A fitted model's guesses for known or invented materials (not calculations):

Q: What does ML-DFT-r2SCAN give for Cs$_4$CaZn$_3$F$_{12}$ (space group R$\bar{3}$m, no. 166)?
A: The formation energy is -3.06 eV per atom.

Q: What does ML-r2SCAN+rVV10 give for Al$_2$CdSb$_2$Te$_7$ (space group P2$_1$, no. 4)?
A: The bulk modulus is 23.0 GPa.